* potassium silver oxide (K8Ag2O3) (space group C2/m): ML-r2SCAN+rVV10 shifted to the HSE06 gap long-wavelength limit of the optical refractive index n∞ 2.00
* Ta4Se9Br8 (space group I4mm): ML-r2SCAN+rVV10 effective mass of electrons in the (001) plane 2.9 m0
* iridium phosphide (IrP) (space group Pnma): ML-r2SCAN meta-GGA ε2 at 1.25 eV excluding the intraband (Drude) term 13.2
* Ca2Au3Ga4Sb (space group P-4m2): ML-r2SCAN meta-GGA volume 21.2 Å³ per atom
* Ba3Sc2O5Se (space group P4/mmm): ML-r2SCAN meta-GGA longitudinal speed of sound 5.21 km s⁻¹
* Sm-In-Sc compound Sm3In3Sc4 (space group I-43d): ML-r2SCAN+rVV10 vibrational free energy at 298 K -47 meV/atom
* SrCaCuO2I2 (space group I4mm): ML-r2SCAN+U site magnetic moment (max.) 0.57 Bohr magnetons
* SnPt3Se2O2 (space group P-43m): ML-r2SCAN meta-GGA plasmonic figure of merit −ε′/ε″ at 633 nm 0.06